Machine-learning estimates for real and hypothetical materials:

We ran ML-r2SCAN with HSE06's shift on amorphous GaZrON (24.1 at.% Ga, 18.9 at.% Zr, 23.4 at.% O and 33.7 at.% N) (remark: a learned potential made the glass; this method failed a lab check) and found that its predicted Tauc-plot optical bandgap is 3.0 eV. We ran ML-r2SCAN with HSE06 band edges on Cl at the O position (Cl$_{O}$) in calcium vanadium oxide (CaV$_2$O$_6$) (C2/m) (at the allowed chemical potentials that minimize its formation energy) (remark: further charges may be stable) and found that its formation energy with the Fermi level at midgap is 0.5 eV. We ran ML-r2SCAN+rVV10 on the (11-22) facet of yttrium indium tin chloride (YInSnCl$_6$) (P312) and found that its surface energy σ is 0.2 J/m^2. When the (1-10) facet of strontium zinc ruthenium oxide (Sr$_3$ZnRu$_2$O$_9$) (P1) is calculated with ML-r2SCAN+U, the ionization potential is 4.8 eV.